* BiOCl monolayer/NiAl(110) interface: ML-r2SCAN+rVV10 with HSE06 band edges (remark: this method failed a lab check) electron barrier 0.0 eV
* SnSe monolayer/Ag(111) interface: ML-r2SCAN+rVV10 with HSE06 band edges (remark: this method failed a lab check) electron barrier 0.7 eV
* HfS₂ monolayer/IrTe₂ interface: ML-r2SCAN+rVV10 with HSE06 band edges (remark: this method failed a lab check) electron barrier 0.3 eV
* GaSe monolayer/TiS₂ interface: ML-r2SCAN+rVV10 with HSE06 band edges (remark: this method failed a lab check) electron barrier 2.4 eV
* BiOCl monolayer/Hf(0001) interface: ML-r2SCAN+rVV10 with HSE06 band edges (remark: this method failed a lab check) electron barrier 0.3 eV
* WSi₂N₄ monolayer/1T-TaSe₂ interface: ML-r2SCAN+rVV10 with HSE06 band edges (remark: this method failed a lab check) electron barrier 2.0 eV
* BiOI monolayer/As(01-12) interface: ML-r2SCAN+rVV10 with HSE06 band edges (remark: this method failed a lab check) electron barrier -0.2 eV
* monolayer PdS2 on NbS2: ML-r2SCAN+rVV10 with HSE06 band edges (remark: this method failed a lab check) electron barrier 1.7 eV